Estimates for ideal, clean interfaces

Pnma Cd2GeAs4(001) on Fm-3m Cs2SnCl6(100) was studied in ML-estimated r2SCAN+rVV10, where its work of separation (WoS) equals 0.19 J m-2. Within ML-estimated r2SCAN+rVV10, D022 NbGa3(001)/trigonal Sm2O2Se(01-11) (remark: this method failed a lab check: work of separation) is found to have a work of separation (WoS) of 1.34 J m-2. Within ML-estimated r2SCAN+rVV10, Fm-3m Au(100) on P63/mmc Cr2AlC(10-10) is found to have a work of separation (WoS) of 2.02 J m-2. Within ML-estimated r2SCAN+rVV10, tetragonal Hf3Te2(001)/hexagonal WN(0001) is found to have a work of separation (WoS) of 1.36 J m-2. Within ML-estimated r2SCAN+rVV10, hexagonal Al5C3N(0001)/monoclinic Ta2O5(100) is found to have a work of separation (WoS) of 1.15 J m-2. tetragonal YSi2(001)/fcc Co(111) was studied in ML-estimated r2SCAN+rVV10, where its work of separation (WoS) equals 3.39 J m-2. Within ML-estimated r2SCAN+rVV10, δ-Ni2Si(101)/rhombohedral Sb2TeSe2(0001) (remark: this method failed a lab check: work of separation) is found to have a work of separation (WoS) of 1.11 J m-2. Within ML-estimated r2SCAN+rVV10, tetragonal CuGaSe2(101)/tetragonal MnO2(110) is found to have a work of separation (WoS) of 1.17 J m-2.